formula  symmetry  functional  B/G ratio
Y6Mn3Ni2N4  P4/nmm  ML-r²SCAN  1.5
PrRh4B4  P4_2/nmc  ML-r²SCAN  2.3
K2AlRuO6  P-1  ML-r²SCAN  1.9
PrGdMg5Au5  Immm  ML-r²SCAN  2.8
MgY2Cu3  P4/mmm  ML-r²SCAN  2.4
NdRh3N  Pm-3m  ML-r²SCAN  3.0
CaPbZnWO6  Pc  ML-r²SCAN  2.5
V2(PO4)(P2O7)  P-1  ML-r²SCAN+U  1.7
BaMgPoRu  P4_2/mmc  ML-r²SCAN  1.9
Hf2ONi2Nb2As4  Pm  ML-r²SCAN  2.1
Au4NiPt3  P4/mmm  ML-r²SCAN  4.9
Sc3Ti4Nb2Ge12  I4/mmm  ML-r²SCAN  1.5